Within ML-r2SCAN with HSE06's shift, a-Zr44Te23Se33 (at.%) (remark: a learned potential made the glass; this method failed a lab check) is found to have a predicted Tauc gap of 1.96 eV. amorphous Si45Mg25Ta20Al10 oxide was studied in ML-r2SCAN (remark: a learned potential made the glass), where its formation energy equals -2.95 eV per atom. Within ML-r2SCAN, AgBaGa4Ni3Pt2 (Cmcm) is found to have a formation energy per atom of -0.49 eV per atom. Within ML-r2SCAN+rVV10, the Bi3TeTh2 (103) surface (Immm) is found to have a surface formation energy of 0.74 J/m^2. Within ML-r2SCAN, Cu2Ga2Al (Pmmn) is found to have a formation energy per atom of -0.13 eV per atom. Within ML-r2SCAN with hybrid band edges, amorphous Sm0.8Sn0.2O1.6 in contact with GaN (remark: a learned potential made the glass; this method failed a lab check; 4f levels left out) is found to have a conduction band discontinuity (Sm0.8Sn0.2O1.6 relative to GaN) of 0.60 eV. Within ML-r2SCAN, a-Ta2O5–SiO2–GeO2 (57.5 mol% Ta2O5, 33.1 mol% SiO2, 9.4 mol% GeO2) (remark: a learned potential made the glass) is found to have a zero-frequency dielectric constant of 13.3. CaF9Mn2Rb3 (Pm) was studied in ML-r2SCAN+U and HSE06, where its optical dielectric constant equals 2.12. Within ML-r2SCAN with hybrid band edges, amorphous Ca0.6Ti0.4O1.4 on GaN (remark: a learned potential made the glass; this method failed a lab check) is found to have a conduction band discontinuity (Ca0.6Ti0.4O1.4 relative to GaN) of 1.55 eV. Substitutional Te on the Cl site (Te_Cl) in CdCl8Tl6 (Fm-3m) was studied in ML-HSE06 (remark: further charges may be stable), where its E(+/0) - E_VBM equals 0.76 eV. At on Se's site in CsDyMgSe3 (Cmcm) was studied in ML-HSE06 (remark: further charges may be stable; 4f levels left out), where its E(0/-) - E_VBM equals 3.30 eV. Within an ML model of the study of a defect (r2SCAN+rVV10, against HSE06's band edges, with one trapped carrier's self-interaction removed), substitutional P on the Se site (P_Se) in AlAsCdSe (R3m) (remark: further charges may be stable) is found to have an E_f(defect) at EF = (EV + EC)/2 for the most favorable chemical potentials of 0.66 eV.